Output of a DFT surrogate for real and hypothetical materials (not calculations):

According to ML-r2SCAN meta-GGA, the (13-1) surface of PtSi2O6 in C2/c has a specific surface energy of 1.36 J/m2. At the ML-HSE06 hybrid DFT level, the (011) surface of C2H3CsS3 in P21/c (from the bulk band edges) shows an ionization potential (IP) of 5.39 eV. At the ML-HSE06 + SOC level, the In$_{0.25}$Ga$_{0.75}$As$_{0.25}$Sb$_{0.75}$/In$_{0.625}$Al$_{0.375}$As$_{0.8125}$Sb$_{0.1875}$ heterojunction, pseudomorphic on GaSb(001) (remark: this method failed a lab check) shows a valence band offset of In$_{0.25}$Ga$_{0.75}$As$_{0.25}$Sb$_{0.75}$ with respect to In$_{0.625}$Al$_{0.375}$As$_{0.8125}$Sb$_{0.1875}$ of 0.45 eV. At the ML-r2SCAN meta-GGA level, the (103) surface of CaCr5Al2 in Immm shows an electron work function of 3.81 eV. According to ML-r2SCAN meta-GGA, orthorhombic Sr$_3$Hg$_2$Fr in Cmmm, no. 65 has a ΔH$_f$ of -0.35 eV atom⁻¹. At the ML-r²SCAN+rVV10 level, triclinic TaRh$_4$Te$_4$Br$_5$ in P$\bar{1}$, no. 2 shows an effective mass (holes) of 2.03 m_e. According to ML-r²SCAN with HSE06's shift, melt-quenched amorphous SiLaMgON (23.6 at.% Si, 12.4 at.% La, 5.4 at.% Mg, 33.4 at.% O and 25.2 at.% N) (remark: a learned potential made the glass; this method failed a lab check) has an estimated E$_g$ (Tauc) of 4.42 eV. At the ML-r2SCAN meta-GGA level, tetragonal DySc$_2$O$_4$I in P4/mmm, no. 123 shows an effective mass (holes) of 0.79 m_e. According to ML-r2SCAN meta-GGA, SrMn3S4 in P2/c (temperature: 300) has a r2SCAN-BTE orientationally averaged lattice thermal conductivity at room temperature in the isotopically pure limit of 1.37 W/mK. At the ML-r2SCAN meta-GGA level, tetragonal Sr$_2$Pt$_7$GaP$_3$ (116) in I$\bar{4}$m2, no. 119 shows an electron work function of 4.18 eV. At the ML-r2SCAN meta-GGA level, zirconium digermanide in contact with aluminum phosphide (110) shows an interface energy of 0.73 J/m2. At the ML-r²SCAN+U level, Ba2ZnO3 in C2/c shows an estimated band-gap energy of 3.51 eV. At the ML-r²SCAN+rVV10 level, melt-quenched amorphous Te-Se-Ge-As (26 at.% Se, 19 at.% Ge and 17 at.% As, balance Te) (remark: a learned potential made the glass) shows an energy of formation from the elements of -0.01 eV atom⁻¹. At the ML-r2SCAN meta-GGA level, tetragonal ordered Ba$_{1.5}$Sr$_{0.5}$Zn (001) in P4/mmm, no. 123 shows an electron work function of 2.76 eV. According to ML-r²SCAN+rVV10, the Ni$_3$Sn$_4$(100) (C2/m)/lithium peroxide (10$\bar{1}$0) (P6$_3$/mmc) interface (remark: this method failed a lab check) has a separation work of 1.91 J/m2. At the ML-r²SCAN+rVV10 level, the Ga$_4$GeO$_8$(20$\bar{1}$) (C2/m)/HgCdTe$_2$(001) (P$\bar{4}$m2) [zincblende (100)] interface (remark: this method failed a lab check) shows a separation work of 0.30 J/m2. At the ML-r2SCAN meta-GGA level, melt-quenched amorphous Se-In-Ge (11 at.% In and 6 at.% Ge, balance Se) (remark: a learned potential made the glass) shows a static relative permittivity of 11.7. At the ML-r2SCAN meta-GGA level, orthorhombic Ag$_2$GaS$_3$ (112) in Imm2, no. 44 shows an electron work function of 5.80 eV. At the ML-r²SCAN+rVV10 with HSE06 band edges level, the barium tungstate (101)–bismuth(0001) interface shows an n-type Schottky barrier of 3.30 eV. According to ML-r2SCAN meta-GGA, amorphous Sb25As27Se48 (remark: a learned potential made the glass) has a static relative permittivity of 20.1. According to ML-r2SCAN meta-GGA, Ni$_3$Co on hafnium oxide (remark: a learned potential made the glass) has a work of adhesion W$_{ad}$ for rigid separation of 2.01 J/m2. According to ML-r²SCAN+rVV10, orthorhombic Nb$_8$InAs$_7$Ir$_8$ in Pnma, no. 62 has a ΔH$_f$ of -0.58 eV atom⁻¹. According to ML-r2SCAN meta-GGA, tetragonal TeCN$_2$ (110) in I$\bar{4}$2d, no. 122 (from the bulk band edges) has an ionization potential (IP) of 5.99 eV. At the ML-r2SCAN meta-GGA level, ScAs on InAlAs2(110) shows an interface energy of 0.79 J/m2.